Machine-learning estimates, not calculations

According to ML-r2SCAN+rVV10, Pm-3m YPt3(100) on P63/mcm Sc5Si3(0001) has a work of separation (WoS) of 4.7 J/m².
According to ML-r2SCAN+rVV10, P63mc Ru7B3(0001) on F-43m GaP(111)B (remark: this method failed a lab check: work of separation) has a work of separation (WoS) of 3.89 J/m².
According to ML-r2SCAN+rVV10, the I4/mmm Sr3Ti2O7(001)/P4/nmm LaCuOS(102) interface has a work of separation (WoS) of 1.04 J/m².
At the ML-r2SCAN+rVV10 level, Cmcm VB(010) on Pm-3m Ti3AlN(111) shows a work of separation (WoS) of 4.75 J/m².
At the ML-r2SCAN+rVV10 level, the Pm-3m CuAu3(100)/P4_2/mnm CoGa3(100) interface shows a work of separation (WoS) of 2.8 J/m².
At the ML-r2SCAN+rVV10 level, Cmcm ZrSi(010) on P-6m2 TaN(10-10) shows a work of separation (WoS) of 1.72 J/m².
According to ML-r2SCAN+rVV10, the Cmcm NiB(010)/P6/mmm VB2(10-11) interface has a work of separation (WoS) of 3.06 J/m².
According to ML-r2SCAN+rVV10, Cmcm ScGe(111) on Pm-3m Ti3InN(100) has a work of separation (WoS) of 2.79 J/m².
According to ML-r2SCAN+rVV10, P-3m1 Hf2N2S(0001) on Fm-3m Cs2PtCl6(111) has a work of separation (WoS) of 0.44 J/m².
At the ML-r2SCAN+rVV10 level, a Rh(111)/CuAl2-structured Mo2B(101) stack (remark: this method has passed no lab check, and failed one on pairs that react) shows an interfacial cleavage energy of 5.14 J/m².
At the ML-r2SCAN+rVV10 level, the P6/mmm NbB2(0001)/Pmmn Cu3Al(021) interface shows a work of separation (WoS) of 4.03 J/m².
According to ML-r2SCAN+rVV10, the P-6m2 ZrTe(10-10)/Fd-3m LaRu2(111) interface has a work of separation (WoS) of 1.64 J/m².
According to ML-r2SCAN+rVV10, the P6_3/mmc C(0001)/P2_12_12_1 BaGeO3(001) interface (remark: this method failed a lab check: work of separation) has a work of separation (WoS) of 0.36 J/m².
According to ML-r2SCAN+rVV10, Pnma SrZrO3(001) on P4/nmm AcOCl(001) has a work of separation (WoS) of 0.73 J/m².
At the ML-r2SCAN+rVV10 level, the P6_3/mmc Zr(10-11)/Fm-3m LaH2(110) interface shows a work of separation (WoS) of 1.77 J/m².
At the ML-r2SCAN+rVV10 level, the P6_3/mmc Os(0001)/Pnma IrSi(011) interface shows a work of separation (WoS) of 4.1 J/m².
According to ML-r2SCAN+rVV10, the Im-3m Na(110)/P-6m2 WN(0001) interface has a work of separation (WoS) of 2.86 J/m².
At the ML-r2SCAN+rVV10 level, the P-3m1 Hf2N2S(01-11)/I4/mcm KInTe2(110) interface shows a work of separation (WoS) of 0.36 J/m².
According to ML-r2SCAN+rVV10, the R-3m Ti8C5(01-12)/P4/nmm PbBrF(001) interface (remark: this method failed a lab check: work of separation) has a work of separation (WoS) of 0.79 J/m².
At the ML-r2SCAN+rVV10 level, the Fd-3m YRh2(110)/Ibam Ba2ZnBi2(011) interface (remark: this method failed a lab check: work of separation) shows a work of separation (WoS) of 1.99 J/m².
According to ML-r2SCAN+rVV10, the R3c LiTaO3(11-20)/P6_3/m Si3N4(11-20) interface has a work of separation (WoS) of 2.17 J/m².
At the ML-r2SCAN+rVV10 level, the P6/mmm FeSn(0001)/P6_3/mmc AlTi4N3(0001) interface shows a work of separation (WoS) of 4.47 J/m².
At the ML-r2SCAN+rVV10 level, the F-43m LiAlGe(110)/P2_1/c Ca3WO6(001) interface shows a work of separation (WoS) of 1.23 J/m².
At the ML-r2SCAN+rVV10 level, Fddd Ag2SeO4(001) on Pnma BaCO3(100) shows a work of separation (WoS) of 0.72 J/m².
At the ML-r2SCAN+rVV10 level, the Pm-3m TmMg(100)/Im-3m V(110) interface shows a work of separation (WoS) of 3.03 J/m².
According to ML-r2SCAN+rVV10, the Immm K2PtS2(011)/Cmc2_1 ZrGeTe4(010) interface has a work of separation (WoS) of 0.25 J/m².
According to ML-r2SCAN+rVV10, the I4_1/amd Mg2NF(001)/I-42d ZnSnP2(100) interface has a work of separation (WoS) of 0.47 J/m².
At the ML-r2SCAN+rVV10 level, the P4/mmm MnGa(001)/P4_2/n Hf3Ge(100) interface shows a work of separation (WoS) of 3.63 J/m².
According to ML-r2SCAN+rVV10, Cmcm SrSn(001) on Pm-3m LaPd3(110) has a work of separation (WoS) of 2.22 J/m².
At the ML-r2SCAN+rVV10 level, the Pm-3m PdCu3(111)/R-3m Pt2Te3(0001) interface shows a work of separation (WoS) of 1.5 J/m².
According to ML-r2SCAN+rVV10, the Fd-3m LaRu2(100)/Pm-3m CoGa(110) interface has a work of separation (WoS) of 3.15 J/m².
According to ML-r2SCAN+rVV10, the Pnma HfSi(001)/I4_1/amd Sn(101) interface has a work of separation (WoS) of 1.87 J/m².